Surrogate-model predictions

crystal & symmetry & system & functional & remark & result \\
\hline
4H-SiC & - & nearest-neighbour configuration of O substituting for C and the Pt-on-Si substitution & ML-HSE06 & shallow levels aren't counted & -1/-2 level relative to the VBM 2.9 eV \\
monoclinic HfO2 & P21/c & Fe_Hf-Nb_Hf pair & estimated HSE06 & - & binding energy (positive if they attract) (Fermi level at the host's own trapped hole's level) -0.17 eV \\